Surrogate-model predictions

ML-predicted r2SCAN+rVV10 predicts that a β-Mn-type Mo₃Al₂C(100)/α-Pt₂Si(101) junction has a work of separation of 3.26 J/m².
ML-predicted r2SCAN+rVV10 gives I4/mcm Nb5Ge3(101) on R-3m B6P(01-12) (remark: this method failed a lab check: work of separation) a work of separation of 3.66 J/m².
ML-predicted r2SCAN+rVV10 predicts that a film of K(110) on TaN-terminated ε-TaN-structured TaN(0001) (remark: this method has passed no lab check, and failed one on pairs that react) has a work of separation of 1.57 J/m².
ML-predicted r2SCAN+rVV10 predicts that an orthorhombic Co₂Si(100)/orthorhombic GeSe(001) junction (remark: this method failed a lab check: work of separation) has a work of separation of 2.51 J/m².
ML-predicted r2SCAN+rVV10 gives a hexagonal Mo₂GaC(10-12)/zircon-type ZrSiO₄(110) junction (remark: this method failed a lab check: work of separation) a work of separation of 0.99 J/m².
ML-predicted r2SCAN+rVV10 gives P4/nmm ZrS(001) on Pnnm CaBr2(100) (remark: this method failed a lab check: work of separation) a work of separation of 0.26 J/m².
ML-predicted r2SCAN+rVV10 predicts that a tetragonal Ba₂Nb₅O₉(001)/trigonal Ge₂As₂Te₅(0001) junction (remark: this method failed a lab check: work of separation) has a work of separation of 0.93 J/m².
ML-predicted r2SCAN+rVV10 gives a TiSi₂(001) [Cmcm]/cubic LaSn₃(100) junction a work of separation of 1.61 J/m².
ML-predicted r2SCAN+rVV10 gives a film of Os(0001) on MgWO₄(−111) (remark: this method failed a lab check: a work of adhesion's change between two substrates) a work of separation of 1.43 J/m².
ML-predicted r2SCAN+rVV10 gives an orthorhombic HfTe₅(010)/tetragonal Pr₂O₂Te(101) junction (remark: this method failed a lab check: work of separation) a work of separation of 0.5 J/m².
ML-predicted r2SCAN+rVV10 predicts that P4/nmm Bi2OS2(001) on P4mm PbTiO3(100) has a work of separation of 1.27 J/m².
ML-predicted r2SCAN+rVV10 gives P63mc ZnO(11-20) on Pnma Sr2Sn(100) a work of separation of 1.57 J/m².